Rough figures, taken from calculations and perturbed at random

approximate r2SCAN predicts that vacancy-assisted Ge on Si sites (with V_Si) in charge state 0 in 3C-SiC (unpaired electrons: 2) has a migration barrier (in all three dimensions) of 4.48 eV.